{"formula": "Ca₆Cl₆O₂S", "sg": "R3̄m", "xc": "ML-r²SCAN+rVV10 shifted to the HSE06 gap", "direct contribution to the absorption coefficient at 589 nm [per μm]": 0}
{"formula": "O₄SrTe", "sg": "Pbcn", "xc": "ML-r²SCAN shifted to the HSE06 gap", "direct contribution to the absorption coefficient at 589 nm [per μm]": 0}
{"formula": "Cs₂I₄Zn", "sg": "P2₁/c", "xc": "ML-r²SCAN+rVV10 shifted to the HSE06 gap", "direct contribution to the absorption coefficient at 589 nm [per μm]": 0}
{"formula": "Ni₈O₁₆ScTi₂Zn", "sg": "Pm", "xc": "ML-r²SCAN+U shifted to the HSE06 gap", "direct contribution to the absorption coefficient at 589 nm [per μm]": 10}
{"formula": "ILaO₈Sc₂", "sg": "Cmmm", "xc": "ML-r²SCAN shifted to the HSE06 gap", "direct contribution to the absorption coefficient at 589 nm [per μm]": 0}
{"formula": "C₁₀H₁₃IO₅S", "sg": "C2", "xc": "ML-r²SCAN shifted to the HSE06 gap", "direct contribution to the absorption coefficient at 589 nm [per μm]": 0}
{"formula": "AlBa₂FeO₅", "sg": "Pnma", "xc": "ML-r²SCAN+U shifted to the HSE06 gap", "direct contribution to the absorption coefficient at 589 nm [per μm]": 0}
{"formula": "K2PuO4", "sg": "I4/mmm", "xc": "ML-r²SCAN shifted to the HSE06 gap", "direct contribution to the absorption coefficient at 589 nm [per μm]": 0}
{"formula": "CaI₁₁Pb₃Sc", "sg": "Pbca", "xc": "ML-r²SCAN+rVV10 shifted to the HSE06 gap", "direct contribution to the absorption coefficient at 589 nm [per μm]": 0}
{"formula": "Ba₃C₂N₂O₂Pb", "sg": "P2₁/c", "xc": "ML-r²SCAN+rVV10 shifted to the HSE06 gap", "direct contribution to the absorption coefficient at 589 nm [per μm]": 0}
{"formula": "Au₅F₉N₂Na₂O₃S₂Si₂", "sg": "P1̄", "xc": "ML-r²SCAN+rVV10 shifted to the HSE06 gap", "direct contribution to the absorption coefficient at 589 nm [per μm]": 0}
{"formula": "In₂H₉C₆N₆O₁₂F₉", "sg": "P2₁/m", "xc": "ML-r²SCAN+rVV10 shifted to the HSE06 gap", "direct contribution to the absorption coefficient at 589 nm [per μm]": 0}
{"formula": "CGe₂Ra₆", "sg": "P2₁/c", "xc": "ML-r²SCAN shifted to the HSE06 gap", "direct contribution to the absorption coefficient at 589 nm [per μm]": 51}
{"formula": "AcLuO₄S₅", "sg": "Cm", "xc": "ML-r²SCAN+rVV10 shifted to the HSE06 gap", "direct contribution to the absorption coefficient at 589 nm [per μm]": 0}
{"formula": "C₁₉H₁₆N₄O", "sg": "Cc", "xc": "ML-r²SCAN+rVV10 shifted to the HSE06 gap", "direct contribution to the absorption coefficient at 589 nm [per μm]": 0}
{"formula": "Li3V4O8", "sg": "R-3m", "xc": "ML-r²SCAN+U shifted to the HSE06 gap", "direct contribution to the absorption coefficient at 589 nm [per μm]": 6}
{"formula": "Cs₂O₁₂S₃Ti", "sg": "R3̄m", "xc": "ML-r²SCAN shifted to the HSE06 gap", "direct contribution to the absorption coefficient at 589 nm [per μm]": 0}
{"formula": "RaDy2CuO5", "sg": "P4/mbm", "xc": "ML-r²SCAN shifted to the HSE06 gap", "direct contribution to the absorption coefficient at 589 nm [per μm]": 0}
{"formula": "LiKAg2Cl4", "sg": "I222", "xc": "ML-r²SCAN+rVV10 shifted to the HSE06 gap", "direct contribution to the absorption coefficient at 589 nm [per μm]": 0}
{"formula": "AcAmO₆Rb₂", "sg": "P2₁/c", "xc": "ML-r²SCAN shifted to the HSE06 gap with spin–orbit coupling", "direct contribution to the absorption coefficient at 589 nm [per μm]": 0}
{"formula": "HoO₄Ta", "sg": "C2/c", "xc": "ML-r²SCAN shifted to the HSE06 gap", "direct contribution to the absorption coefficient at 589 nm [per μm]": 0}
{"formula": "Br₆CsPu", "sg": "C2/m", "xc": "ML-r²SCAN+rVV10 shifted to the HSE06 gap", "direct contribution to the absorption coefficient at 589 nm [per μm]": 11}
{"formula": "In₂Li₄PuS₈Tl", "sg": "Cmc2₁", "xc": "ML-r²SCAN shifted to the HSE06 gap", "direct contribution to the absorption coefficient at 589 nm [per μm]": 1}
{"formula": "Br₆Li₂NaSc", "sg": "Cc", "xc": "ML-r²SCAN+rVV10 shifted to the HSE06 gap", "direct contribution to the absorption coefficient at 589 nm [per μm]": 0}
{"formula": "F₆MgRb₄", "sg": "R3̄c", "xc": "ML-r²SCAN+rVV10 shifted to the HSE06 gap", "direct contribution to the absorption coefficient at 589 nm [per μm]": 0}
{"formula": "Rb2Cu2TeS", "sg": "Pmmn", "xc": "ML-r²SCAN shifted to the HSE06 gap", "direct contribution to the absorption coefficient at 589 nm [per μm]": 0}
{"formula": "ordered Cs₀.₅Rb₀.₅CoCl₄", "sg": "P1̄", "xc": "ML-r²SCAN+U+rVV10 shifted to the HSE06 gap", "direct contribution to the absorption coefficient at 589 nm [per μm]": 0}
{"formula": "SnGa2Br4", "sg": "Cmmm", "xc": "ML-r²SCAN shifted to the HSE06 gap with spin–orbit coupling", "direct contribution to the absorption coefficient at 589 nm [per μm]": 2}
{"formula": "AgCrHfS₄", "sg": "P2", "xc": "ML-r²SCAN shifted to the HSE06 gap", "direct contribution to the absorption coefficient at 589 nm [per μm]": 1}
{"formula": "Cs₂LiPuRe₂S₆", "sg": "Imm2", "xc": "ML-r²SCAN shifted to the HSE06 gap", "direct contribution to the absorption coefficient at 589 nm [per μm]": 2}
{"formula": "O₅SbTa", "sg": "P4/n", "xc": "ML-r²SCAN shifted to the HSE06 gap", "direct contribution to the absorption coefficient at 589 nm [per μm]": 0}
{"formula": "C₅H₃BrO₂", "sg": "P2₁/c", "xc": "ML-r²SCAN+rVV10 shifted to the HSE06 gap", "direct contribution to the absorption coefficient at 589 nm [per μm]": 0}